These calculated values have been blurred a little, so none is exact

Q: What does approximate HSE06 give for S on P's site next to Zn on Ga's site in zinc-blende GaP (space group F-43m)?
A: The binding energy (positive if they attract) (S_P(+1) + Zn_Ga(-1) → S_P–Zn_Ga(0)) is 0.77 eV.

Q: What does approximate r2SCAN give for potassium interstitial migration in θ-Al2O3 (q = +1)?
A: The migration barrier (along [0 1 0]) is 0.95 eV.

Q: What does approximate r2SCAN give for Ar migration by the interstitial mechanism in Ge (space group Fd-3m) (diamond-cubic, charge 0)?
A: The migration barrier (in all three dimensions) is 1.31 eV.

Task: estimate the approximate HSE06 result for the magnesium–boron complex (Mg_B–B_N) in h-BN (space group P6_3/mmc, no. 194).
Answer: binding energy (positive if they attract) (B_N(0) + Mg_B(0) → B_N–Mg_B(0)) 3.52 eV